All results below come from a machine-learned surrogate that estimates what the named method would give; none is a calculation or measurement. Some random noise has been added.

The stepwise interstitial binding energy for the Ag_i defect held at a cluster of two Ga substituted next to a vacancy in Ge (Fd-3m) (remark: all defects neutral), according to ML-estimated HSE06, is 3.6 eV.
The value we adopt for the ML-estimated HSE06 defect-defect binding energy of the first-neighbour pair formed by the Pt_i defect and F on the Si sublattice in SiGe, ordered as zinc blende (the real alloy is random) (remark: all defects neutral) is 2.1 eV.
Applied to the defect in Si made by adding an extra Ti atom between lattice sites to a vacant site bordered by one As in substitutional positions, ML-estimated HSE06 gives the interstitial binding energy (relative to the existing neutral cluster and a distant neutral interstitial, positive if bound) as about 3.05 eV.
For the interstitial trapping energy for one Ag atom in an interstitial position attached to the vacancy-dopant cluster TeV in germanium (remark: all defects neutral), the ML-estimated HSE06 value is 3.12 eV.
In this work, the neutral complex binding energy for silicon containing the Te_Si substitutional defect and Pd occupying one Si site as nearest neighbours at the ML-estimated HSE06 level is about 2.1 eV.
We consider the SnNV cluster in germanium, for which the ML-estimated HSE06 total complex binding energy (summed formation energies of the neutral constituents minus that of the neutral cluster) is about 2.01 eV.
In the case of the nearest-neighbour pair of C at a site normally held by Si and Ag on the Si sublattice in silicon, the binding energy (energy released when two neutral defects form a neutral pair) from ML-estimated HSE06 is about 0.3 eV.
Here the capture energy (drop in energy on adding one neutral interstitial to the neutral cluster) for the Nb_i defect attached to the C3V cluster in Si (Fd-3m) is given by ML-estimated HSE06 as about 4.13 eV.
Turning to a pair of adjacent defects in Si (Fd-3m) comprising one Fe atom in an interstitial position and Sc substituting for Si (remark: all defects neutral), the ML-estimated HSE06 binding energy amounts to 2.4 eV.
For the first-neighbour pair formed by one N atom in place of a host Ge atom and one Mn atom in place of a host Ge atom in SiGe, ordered as zinc blende (the real alloy is random), the pair dissociation energy (energy needed to split the neutral pair into isolated neutral defects) at the ML-estimated HSE06 level of theory is 1.80 eV.
Within ML-estimated HSE06, the binding energy (separated minus paired, all defects neutral) for interstitial Co and an interstitial Zr atom on neighbouring sites in SiGe, ordered as zinc blende (the real alloy is random) comes to about 1.6 eV.
At the ML-estimated HSE06 level, the neutral-state binding energy for the nearest-neighbour pair of an interstitial Li atom and a single C interstitial in Ge is about 0.53 eV.
Using ML-estimated HSE06, we find that the binding energy (energy released when two neutral defects form a neutral pair) for a single Cr interstitial in the first coordination shell of one Cd atom in place of a host Ge atom in SiGe (F-43m) is about 2.2 eV.
